Rough figures, taken from calculations and perturbed at random

Crystal & Case & Functional & (0/2-) level relative to the valence band maximum [eV] \\
\hline
diamond cubic Si & defect pair of Pt at a substitutional site and S at a substitutional site (Pt$_{\mathrm{Si}}$–S$_{\mathrm{Si}}$) & approximate HSE & 1.44 \\